Estimated by a model fitted to DFT

Q: What does estimated r²SCAN+rVV10 give for Rh(111) on B-ended NbB2(0001) (aluminium diboride structure) (remark: this method has passed no lab check, and failed one on pairs that react)?
A: The work of separation is 5 J/m².

Q: What does estimated r²SCAN+rVV10 give for cubic RuAl(110)/monoclinic Pt3Si(110)?
A: The work of separation is 4.1 J/m².

Q: What does estimated r²SCAN+rVV10 give for Pm-3m VTc(110) on P-3m1 PtTe2(0001)?
A: The work of separation is 2.1 J/m².

Q: What does estimated r²SCAN+rVV10 give for orthorhombic LaRh(010)/tetragonal TaO2(100)?
A: The work of separation is 1.4 J/m².

Task: estimate the estimated r²SCAN+rVV10 result for tetragonal GeO2(101)/tetragonal MnF2(110).
Answer: work of separation 1.1 J/m²

Task: estimate the estimated r²SCAN+rVV10 result for orthorhombic Ag3Sn(001)/tetragonal NbP(001).
Answer: work of separation 2.9 J/m²

Task: estimate the estimated r²SCAN+rVV10 result for rhombohedral CuAlO2(01-12)/tetragonal Ba2ZrO4(001).
Answer: work of separation 1 J/m²

Q: What does estimated r²SCAN+rVV10 give for P63/mmc Sc2O2S(0001) on P63/mmc WS2(0001)?
A: The work of separation is 0.3 J/m².

Q: What does estimated r²SCAN+rVV10 give for cubic AuZn(110)/xenotime TbPO4(100) (remark: this method failed a lab check: work of separation)?
A: The work of separation is 0.7 J/m².

Q: What does estimated r²SCAN+rVV10 give for tetragonal ZrSiS(001)/L12 HfIr3(100)?
A: The work of separation is 2.5 J/m².

Q: What does estimated r²SCAN+rVV10 give for tetragonal Ni3P(110)/orthorhombic KO(010) (remark: this method failed a lab check: work of separation)?
A: The work of separation is 0.6 J/m².

Task: estimate the estimated r²SCAN+rVV10 result for antifluorite Be2C(111)/zircon-type CaCrO4(110).
Answer: work of separation 1.3 J/m²

Task: estimate the estimated r²SCAN+rVV10 result for Fm-3m Cu(100) on Fd-3m Ca2Ta2O7(100) (remark: this method failed a lab check: work of separation).
Answer: work of separation 0.8 J/m²

Q: What does estimated r²SCAN+rVV10 give for cubic LaCd(111)/rhombohedral Al2O3(0001) (remark: this method failed a lab check: work of separation)?
A: The work of separation is 2 J/m².

Task: estimate the estimated r²SCAN+rVV10 result for the Hf-ended orthorhombic perovskite-type SrHfO3(010)–Na(110) interface (remark: this method failed a lab check: a work of adhesion's change between two substrates).
Answer: work of separation 0.7 J/m²

Q: What does estimated r²SCAN+rVV10 give for β-Mn-type Mo3Al2C(110)/orthorhombic Sr3GeO(100) (remark: this method failed a lab check: work of separation)?
A: The work of separation is 1.9 J/m².